{"formula": "NaLi3YO18As", "sg": "P3m1", "xc": "ML-DFT-r2SCAN", "bulk modulus [GPa]": 28}
{"formula": "Y2Sc4Te6Se3", "sg": "C2/c", "xc": "ML-DFT-r2SCAN", "bulk modulus [GPa]": 37}